* ordered ZrGe0.25Si1.75 (P-1), neutral germanium monovacancy, Ge-rich: ML-r²SCAN formation energy before relaxation 1.44 eV
* ordered AlSb0.5As0.5 (I-42d), neutral arsenic monovacancy, As-rich: ML-r²SCAN+rVV10 formation energy before relaxation 4.82 eV
* CaRuF6 (R-3), neutral Ca vacancy, Ca-rich: ML-r²SCAN formation energy before relaxation 10.4 eV
* ZnSiAsP (Cc), neutral Zn vacancy, Zn-rich: ML-r²SCAN formation energy before relaxation 3.30 eV